Estimated by a model fitted to DFT

Crystal; Symmetry; Case; Functional; Result
HfZrO4; Pc; B atom occupying a Hf site next to a Mg_Zr substitution, an ordered alloy; ML-estimated HSE06; binding energy (positive if they attract) (between neutral defects) 1.54 eV
diamond cubic Si; Fd-3m; Se at a Si site beside Pd substituting for Si; ML-estimated HSE06; binding energy of the complex formed via Pd_Si(0) + Se_Si(+1) → Pd_Si–Se_Si(+1) 1.34 eV